Machine-learning estimates, not calculations

We ran estimated HSE on a B_Hf-Y_Hf pair in m-HfO2 and found that its binding energy of the complex (positive means attraction) for B_Hf^+ + Y_Hf^0 → (B_Hf–Y_Hf)^+ is 1.5 eV.